To the reader: each result here is what a machine-learned model estimates the named functional would give, not a calculation or measurement. Some random noise has been added.

Result for the Mn_i defect at the junction of Ga and Si (001) (remark: an idealized interface), estimated r2SCAN level, interface segregation energy: -1.6 eV.
Estimated r2SCAN | interstitial aluminum at the Si (110) face beneath a layer of Ga (α-gallium) (remark: an idealized interface) | bulk-to-interface segregation energy | -2.92 eV
For gallium substituting for Si at the interface of NiB on Si (110) (remark: an idealized interface), estimated r2SCAN gives the segregation energy as -0.99 eV.
For the segregation energy (energy change on moving the dopant from inside the semiconductor to its most stable interface site) of interstitial titanium at the junction of In0.9P0.1O1.6 and Si (001) (remark: an idealized interface; a learned potential made the glass), estimated r2SCAN yields about -2.0 eV.
When one gallium atom in place of a host Si atom at the plane of contact between Cu (fcc) and Si (110) (remark: an idealized interface) is treated with estimated r2SCAN, the segregation energy per atom (most stable interface position minus a position inside the semiconductor) is -0.6 eV.
For the NbB/Ge (111) heterointerface hosting the F_i defect (remark: an idealized interface), the interface segregation energy expected from estimated r2SCAN is about -2.1 eV.
